Learned estimates of DFT results for known or invented materials (not first-principles results)

With ML-r2SCAN, we obtain for Al3In4Hg8BSe20 [Cmc21] a largest longitudinal piezoelectric charge coefficient of 8.0 pC/N.
With ML-r²SCAN+rVV10 and r²SCAN, we obtain for TeS [P1, No. 1] a largest longitudinal piezoelectric charge coefficient of 88.2 pC/N.
With ML-r²SCAN+U and HSE06, we obtain for WHfMg₂O₆ [P1, No. 1] a largest longitudinal piezoelectric charge coefficient of 3.3 pC/N.
Calculations on Mg3SnO4 [P-4m2] with ML-r²SCAN+rVV10 and PBEsol+U yield a largest longitudinal piezoelectric charge coefficient of 12.8 pC/N.
Calculations on Mo₂NiO₇ [P2₁, No. 4] with ML-r2SCAN yield a largest longitudinal piezoelectric charge coefficient of 12.7 pC/N.
With ML-r²SCAN+rVV10 and r²SCAN, we obtain for K₂Se₃ [Cmc2₁, No. 36] a largest longitudinal piezoelectric charge coefficient of 10.5 pC/N.
Calculations on Ga₂Ca₃Se₆ [R3, No. 146] with ML-r2SCAN yield a largest longitudinal piezoelectric charge coefficient of 16.0 pC/N.
With ML-r²SCAN+U and HSE06, we obtain for Ti₂Zn₃O₇ [Cmc2₁, No. 36] a largest longitudinal piezoelectric charge coefficient of 35.4 pC/N.
With ML-r²SCAN+U and HSE06, we obtain for Sn₃Co₃TeO₁₄As₂ [P321, No. 150] a largest longitudinal piezoelectric charge coefficient of 7.8 pC/N.
With ML-r2SCAN, we obtain for Sn₂Mg₂K₃Rb [Pm, No. 6] a largest longitudinal piezoelectric charge coefficient of 4.6 pC/N.
Calculations on CdMgSe₂ [I4̄2d, No. 122] with ML-r²SCAN+rVV10 and r²SCAN yield a largest longitudinal piezoelectric charge coefficient of 5.7 pC/N.
With ML-r2SCAN, we obtain for Sr₂NbO₉P₂F [P1, No. 1] a largest longitudinal piezoelectric charge coefficient of 1.7 pC/N.
Calculations on Bi₃Y₃Na₂O₁₄ [Ama2, No. 40] with ML-r²SCAN+U yield a largest longitudinal piezoelectric charge coefficient of 5.4 pC/N.
Calculations on CdCaTe₂ [Amm2, No. 38] with ML-r²SCAN+rVV10 and r²SCAN yield a largest longitudinal piezoelectric charge coefficient of 18.6 pC/N.
Calculations on SrN₂F₁₂ [C2, No. 5] with ML-r²SCAN+rVV10 and r²SCAN yield a largest longitudinal piezoelectric charge coefficient of 12.0 pC/N.
Calculations on Sc₂Ca₂O₅ [Ima2, No. 46] with ML-r2SCAN yield a largest longitudinal piezoelectric charge coefficient of 4.3 pC/N.